# Properties predicted by machine learning for materials that may not exist (not first-principles results)

Task: estimate the ML-r²SCAN result for Sr2UO10P2 (P-1, no. 2) (temp. 300 K).
Answer: lattice thermal conductivity κl in the absence of isotopic disorder 1.46 W/mK

Q: What does ML-r²SCAN give for gold uranium oxide (Au2UO6) (P321, no. 150) (temperature: 300)?
A: The average LTC at 300 K excluding isotope scattering, from r2SCAN Boltzmann transport calculations is 4.9 W/mK.